Learned estimates of DFT results for possibly hypothetical materials (not calculations)

BiCl<sub>3</sub> bilayer
functional: ML-r2SCAN+rVV10
remark: this method failed a lab check
work of separation: 0.192 J/m²